ordered Sr1.5Ca0.5Mn3In (R3m, rhombohedral) was studied in ML-r²SCAN+rVV10, where its wavelength of the reflectance dip equals 468 nm.
ScHo3P2Se (Cmm2, orthorhombic) was studied in ML-r²SCAN+rVV10, where its wavelength of the reflectance dip equals 555 nm.
the scandium copper zinc silicide Sc2Cu3ZnSi4 (P-4m2, tetragonal) was studied in ML-r2SCAN, where its wavelength of the reflectance dip equals 573 nm.
Within ML-r2SCAN, Fe4GaIn6AsO4 (P4/mmm, tetragonal) is found to have a wavelength of the reflectance dip of 519 nm.
Within ML-r2SCAN, LaInGa6 (P4/mmm) is found to have a wavelength of the reflectance dip of 556 nm.
Mg2InSb3PPb (P2/c, monoclinic) was studied in ML-r²SCAN+rVV10, where its wavelength of the reflectance dip equals 512 nm.
the Pt-Zn-Ga compound PtZnGa (F-43m, cubic) was studied in ML-r2SCAN, where its wavelength of the reflectance dip equals 418 nm.
Within ML-r2SCAN, the Sc-Rh-Li compound ScRhLi2 (I4/mmm, tetragonal) is found to have a wavelength of the reflectance dip of 512 nm.
Within ML-r2SCAN, the bismuth gallium aluminum oxide Bi4GaAlO (Cmcm, orthorhombic) is found to have a wavelength of the reflectance dip of 510 nm.
Within ML-r2SCAN, the sodium gallium manganese oxide Na4GaMnO (Cmcm, orthorhombic) is found to have a wavelength of the reflectance dip of 522 nm.
Within ML-r2SCAN, Sc3Ni2IrAl3 (P-62m) is found to have a wavelength of the reflectance dip of 604 nm.
Within ML-r2SCAN, the Ca-Y-Mg-Cu compound CaYMg2Cu (P4/mmm, tetragonal) is found to have a wavelength of the reflectance dip of 512 nm.
Within ML-r2SCAN, the strontium palladium silicide SrPd3Si5 (Pmmn, orthorhombic) is found to have a wavelength of the reflectance dip of 503 nm.
the Sr-Ir-Zn-Ga compound Sr2Ir4ZnGa3 (P-4m2, tetragonal) was studied in ML-r2SCAN, where its wavelength of the reflectance dip equals 555 nm.
Within ML-r2SCAN, the tantalum gallium boride Ta2GaB (P63/mmc, hexagonal) is found to have a wavelength of the reflectance dip of 487 nm.
Within ML-r2SCAN, Ti3RhIn2 (P63/mmc) is found to have a wavelength of the reflectance dip of 435 nm.
Within ML-r2SCAN, La2Sn4ZnBi (P-3m1) is found to have a wavelength of the reflectance dip of 471 nm.
Within ML-r2SCAN, the yttrium erbium carbide YErC2 (R-3m, rhombohedral) is found to have a wavelength of the reflectance dip of 418 nm.
the Ba-In-Ag-Au compound Ba6In10Ag3Au4 (Pmm2, orthorhombic) was studied in ML-r2SCAN, where its wavelength of the reflectance dip equals 483 nm.
Within ML-r2SCAN, the Ca-Pt-In compound CaPt4In (F-43m, cubic) is found to have a wavelength of the reflectance dip of 657 nm.
Within ML-r2SCAN, the La-Cu-Au-Zn compound LaCuAuZn (R3m, rhombohedral) is found to have a wavelength of the reflectance dip of 429 nm.
Within ML-r2SCAN, the Sc-Y-Ru-Pt compound ScYRuPt (F-43m, cubic) is found to have a wavelength of the reflectance dip of 422 nm.
In2Ni6CO (P-3m1, trigonal) was studied in ML-r2SCAN, where its wavelength of the reflectance dip equals 480 nm.
Hf8As4Te3S (R-3m) was studied in ML-r²SCAN+rVV10, where its wavelength of the reflectance dip equals 424 nm.